Estimates for ideal, clean interfaces

According to estimated r2SCAN+rVV10, Cmcm CaAg(010) on Pm-3m Cu3Au(111) has a work of separation of 2.05 J m⁻².

According to estimated r2SCAN+rVV10, I-42d CuGaSe2(101) on P2/c ZnWO4(010) has a work of separation of 0.42 J m⁻².

At the estimated r2SCAN+rVV10 level, hexagonal Lu(10-11) deposited on cubic Rb2PtCl6(111) (remark: this method failed a lab check: work of separation) shows a work of separation of 2.65 J m⁻².

At the estimated r2SCAN+rVV10 level, hexagonal Zr3Al3C5(0001) deposited on tetragonal MoO2(101) shows a work of separation of 3.25 J m⁻².

At the estimated r2SCAN+rVV10 level, Sb(0001) on LiYF4(112) (remark: this method failed a lab check: a work of adhesion's change between two substrates) shows a work of separation of 0.23 J m⁻².

At the estimated r2SCAN+rVV10 level, C2/m Ni3Sn4(100) on Cmc21 Bi2SiO5(110) (remark: this method failed a lab check: work of separation) shows a work of separation of 1.43 J m⁻².

According to estimated r2SCAN+rVV10, Ni(001) on HfN(001) (remark: this method has passed no lab check, and failed one on pairs that react) has a work of separation of 3.75 J m⁻².

At the estimated r2SCAN+rVV10 level, cubic InP(100) deposited on rhombohedral LiRhO2(10-14) shows a work of separation of 1.5 J m⁻².

At the estimated r2SCAN+rVV10 level, tetragonal NiSi3P4(102) deposited on rhombohedral B6P(10-11) shows a work of separation of 3.37 J m⁻².

According to estimated r2SCAN+rVV10, orthorhombic Zr3AlN(021) deposited on trigonal NiTe2(0001) has a work of separation of 2.13 J m⁻².

At the estimated r2SCAN+rVV10 level, TaN(11-20) (P-62m) deposited on trigonal Mg3Sb2(01-11) (remark: this method failed a lab check: work of separation) shows a work of separation of 1.09 J m⁻².

According to estimated r2SCAN+rVV10, Pm-3m TiIr3(111) on P4/mmm CoPt(001) has a work of separation of 4.9 J m⁻².